Properties predicted by machine learning for materials that may not exist.

[ML-r²SCANh] ScAgSe2 [R3m]: static k value = 17.5
[ML-r²SCAN and r²SCAN+rVV10] BiTeCl [Pnma]: static k value = 32.8
[ML-r²SCAN+rVV10 and HSE06] AlRb6As3 [P2_1/m]: static k value = 11.6
[ML-r²SCAN+U and HSE06] FeInF6 [R-3]: static k value = 6.7
[ML-r²SCAN] Li2CsPO4 [Pmn2_1]: static k value = 6.9
[ML-r²SCAN] In2Pb3S6 [Aea2]: static k value = 48.4
[ML-r²SCAN and r²SCAN+rVV10] NbAg3Te2Se2 [Cmm2]: static k value = 6.7
[ML-r²SCAN+U and HSE06] SrNi2As2O8 [R-3]: static k value = 15.0
[ML-r²SCAN] HfRhAgSe4 [P-1]: static k value = 20.9
[ML-r²SCAN] SrB2C2 [I4/mcm]: static k value = 17.9
[ML-HSEsol] CdAl3P3S [Pmn21]: static k value = 9.3
[ML-r²SCAN] In5LiSi9Te15S11 [Cm]: static k value = 8.5